Learned estimates of DFT results for materials that may not exist:

* hexagonal Os (0001) with a cubic Na (111) overlayer: ML-r2SCAN+rVV10 (remark: this method failed a lab check) interfacial work of separation 1.7 J m-2